Estimated by a model fitted to DFT

D03 Fe3Si(110)/hexagonal Hf2S(0001) by surrogate r²SCAN+rVV10 -> work of separation 3.9 J/m²